Compound, Theory, Remark, Density [g/cm³]
amorphous Zn60Nb21Ni19 oxynitride with 33% N, ML-r2SCAN+rVV10, a learned potential made the glass, 5.51